Surrogate-model predictions

- LaAlO3 [R-3c], Cl migration by the interstitial mechanism, rhombohedral, charge +3: ML-r2SCAN meta-GGA migration barrier 2.09 eV
- zinc-blende Si₀.₅Ge₀.₅, pair made of substitutional gold on the germanium site and fluorine in an interstitial position, ordered mixed crystal: ML-HSE06 hybrid DFT pairing energy (Au_Ge⁰ + Fᵢ⁺ -> (Au_Ge-Fᵢ)⁺, energy released on pairing) 0.56 eV
- monoclinic hafnium dioxide, pair made of substitutional indium on the hafnium site and substitutional niobium on the hafnium site: ML-estimated HSE06 hybrid DFT (remark: shallow levels aren't counted) (-/0) acceptor level above the valence band 4.02 eV
- alpha-Al2O3 [R-3c], C on O's site next to Sn on Al's site: estimated HSE06 hybrid DFT pairing energy (C_O²⁺ + Sn_Al⁺ -> (C_O-Sn_Al)³⁺, energy released on pairing) 0.12 eV
- 4H-silicon carbide, pair made of substitutional cobalt on the carbon site and fluorine in an interstitial position: ML-HSE06 hybrid DFT (remark: shallow levels aren't counted) (2-/-) double acceptor level above the valence band 2.45 eV
- Si (silicon), pair made of fluorine in an interstitial position and nitrogen in an interstitial position: ML-estimated HSE06 hybrid DFT pairing energy (EF at the VBM, energy released on pairing) 0.79 eV
- ordered In₀.₅Ga₀.₅As [P4̄m2, #115], interstitial hafnium (Hfᵢ) diffusion, ordered zinc-blende, +4 charge state: ML-estimated r2SCAN meta-GGA migration barrier 1.56 eV
- monoclinic ZrO2 [P21/c], Ba on Zr's site next to interstitial K: surrogate HSE06 hybrid DFT pairing energy (neutral pair from neutral constituents, energy released on pairing) 3.96 eV
- CoSi₂ (cobalt disilicide) [Fm3̄m, #225], migration of the Ni_Si–V_Si pair, fluorite-type: surrogate r2SCAN meta-GGA migration barrier 1.71 eV
- GaN (gallium(III) nitride), pair made of a nitrogen vacancy and chlorine in an interstitial position: ML-estimated HSE06 hybrid DFT pairing energy (V_N⁺ + Clᵢ⁰ -> (V_N-Clᵢ)⁺, energy released on pairing) 1.77 eV
- β-Ga2O3 [C2/m], C on Ga's site next to Mg on Ga's site: ML-predicted HSE06 hybrid DFT pairing energy (C_Ga⁺ + Mg_Ga⁻ -> (C_Ga-Mg_Ga)⁰, energy released on pairing) 0.7 eV
- BAs (boron arsenide) [F4̄3m, #216], interstitial palladium (Pdᵢ) diffusion, zinc-blende, neutral: ML-predicted HSE06 hybrid DFT migration barrier 1.03 eV
- Si₂N₂O (disilicon dinitride oxide) [Cmc2₁, #36], pair made of substitutional lanthanum on the silicon site and fluorine in an interstitial position: ML-HSE06 hybrid DFT pairing energy (La_Si⁻ + Fᵢ⁻ -> (La_Si-Fᵢ)²⁻, energy released on pairing) 0.2 eV
- ZnSe (zinc(II) selenide), interstitial tin (Snᵢ) diffusion, +4 charge state: surrogate r2SCAN meta-GGA migration barrier 1.72 eV
- 2H-WS2 [P63/mmc], interstitial K next to interstitial N: ML-estimated HSE06 hybrid DFT (remark: shallow levels aren't counted) (+/2+) double donor level above the valence band 0.07 eV
- rutile SnO2 [P42/mnm], B on Sn's site next to Sb on Sn's site: ML-predicted HSE06 hybrid DFT pairing energy (EF at midgap, energy released on pairing) 0.55 eV
- h-boron nitride, pair made of beryllium in an interstitial position and iron in an interstitial position: ML-HSE06 hybrid DFT pairing energy (Beᵢ⁰ + Feᵢ⁺ -> (Beᵢ-Feᵢ)⁺, energy released on pairing) 1.58 eV
- HfZrO4 [Pc], Te on O's site next to W on Hf's site, an ordered alloy: ML-HSE06 hybrid DFT (remark: shallow levels aren't counted) (5-/4-) transition level above the valence band 5.46 eV
- AlN (aluminum nitride), pair made of substitutional tin on the aluminum site and lithium in an interstitial position: ML-estimated HSE06 hybrid DFT (remark: shallow levels aren't counted) (0/2+) transition level above the valence band 3.71 eV
- InP (indium(III) phosphide), pair made of substitutional manganese on the indium site and substitutional oxygen on the phosphorus site: estimated HSE06 hybrid DFT pairing energy (Mn_In⁰ + O_P⁺ -> (Mn_In-O_P)⁺, energy released on pairing) 0.51 eV
- Y₂O₃ (yttrium(III) oxide) [Ia3̄, #206], interstitial selenium (Seᵢ) diffusion, bixbyite, +2 charge state: ML-r2SCAN meta-GGA migration barrier 1.47 eV
- HfSiO4 [I41/amd], La on Si's site next to interstitial C: estimated HSE06 hybrid DFT (remark: shallow levels aren't counted) (-/0) acceptor level below the conduction band 3.29 eV
- NiSi₂ (nickel disilicide) [Fm3̄m, #225], migration of the Mn_Si–V_Si pair, fluorite-type: ML-estimated r2SCAN meta-GGA migration barrier 1.85 eV
- alpha-quartz silicon dioxide [P3₂21, #154], pair made of substitutional arsenic on the oxygen site and an oxygen self-interstitial: surrogate HSE06 hybrid DFT (remark: shallow levels aren't counted) (-/0) acceptor level above the valence band 4.37 eV